# Neural-network predictions for possibly hypothetical materials

compound, space group, method, Drude plasma energy ħΩ_p [eV]
MoZn2Al5, P3, ML-r²SCAN, 3.79
NbSiSb, I422, ML-r²SCAN, 2.10